| compound | symmetry | method | bulk modulus [GPa] |
|---|---|---|---|
| La12Nb3SbP4O4 | #63 | ML-r2SCAN meta-GGA | 83 |